Rough figures, taken from calculations and perturbed at random

approximate HSE06 predicts that Mn atom at an interstitial site [+2] in BN [P63/mmc] (hexagonal, unpaired electrons: 5) has a hopping barrier for long-range diffusion (within the (0 0 1) plane) of 0.71 eV.
approximate r2SCAN gives the Br interstitial, q = +1 in InGaZnO4 (ordered crystalline) a migration barrier (along [0 1 0]) of 1.9 eV.
approximate r2SCAN predicts that O atom at an interstitial site carrying total charge 0 in SiC (4H) has a hopping barrier for long-range diffusion (within the (0 0 1) plane) of 2.89 eV.
approximate r2SCAN gives N in interstitial configuration [+1] in CaF2 (fluorite-type, unpaired electrons: 2) a migration energy (in all three dimensions) of 0.73 eV.
approximate r2SCAN predicts that C migration by the vacancy mechanism in TaN [P-6m2] (WC-type, on N's site, paired with a vacancy of N) has an energy barrier for diffusion (excluding formation) (within the (0 0 1) plane) of 4.53 eV.
approximate r2SCAN predicts that interstitial Ru [0] in SiGe, ordered as zinc blende (the real alloy is random) (unpaired electrons: 2) (remark: The search reached its limit of time before it had tried every likely hop, so a lower path is likelier than usual) has a long-range migration barrier (in all three dimensions) of 1.13 eV.
approximate r2SCAN gives La on Zr moving with a neighbouring V_Zr in the -5 charge state in ZrO2 [P21/c] (monoclinic) a rate-limiting migration barrier (along [0 0 1]) of 2.61 eV.
approximate r2SCAN predicts that mobile interstitial As [0] in Ge (diamond-cubic, unpaired electrons: 1) has a migration barrier (in all three dimensions) of 0.15 eV.
approximate HSE06 predicts that F in interstitial configuration in the +1 charge state in BeO [P63mc] (wurtzite) (remark: At the highest saddle the closed shell isn't the lowest electronic state) has a long-range migration barrier (in all three dimensions) of 2.86 eV.
approximate r2SCAN gives F substituting O and migrating via a O vacancy in the +3 charge state in HfSiO4 (zircon-type) (remark: The guest and the vacancy have formal charges of one sign, so they may repel, and be kept together only by the definition; The r2SCAN search in 324 sites also met a path whose top is at only about 1.7 eV) a migration enthalpy (in all three dimensions) of 2.61 eV.
approximate r2SCAN predicts that interstitial La atoms with charge +3 in Al2O3 (corundum) (remark: r2SCAN's barrier changed by -0.49 eV from the smaller supercell to the larger, so it may not be converged in the cell's size; In r2SCAN a form with the displaced host atom further from the guest, or the host further rearranged, lies up to 0.6 eV below the lowest compact form) has a hopping barrier for long-range diffusion (in all three dimensions) of 4.07 eV.
approximate r2SCAN gives C_i^0 in MoS2 (bulk 2H) a hopping barrier for long-range diffusion (within the (0 0 1) plane) of 2.13 eV.
approximate r2SCAN predicts that the Cu interstitial in the +1 charge state in SrTiO3 [I4/mcm] (tetragonal) has a long-range migration barrier (in all three dimensions) of 0.38 eV.
approximate r2SCAN gives interstitial O, q = 0 in GaAs (zinc-blende) a diffusion barrier (in all three dimensions) of 1.65 eV.
approximate r2SCAN predicts that Sb_int(+5) in LiTaO3 [R3c] (rhombohedral) has a hopping barrier for long-range diffusion (within the (0 0 1) plane) of 4.2 eV.
approximate r2SCAN predicts that interstitial As atoms with charge +3 in wurtzite GaN has a migration enthalpy (within the (0 0 1) plane) of 1.42 eV.